Estimated by a model fitted to DFT

Within estimated HSE06, the 1NN complex of Ti occupying one Hf site with one Nb atom in place of a host Hf atom in baddeleyite-type HfO2 (remark: shallow levels aren't counted) is found to have a thermodynamic charge transition level (+1/0) from the valence band of 3.48 eV.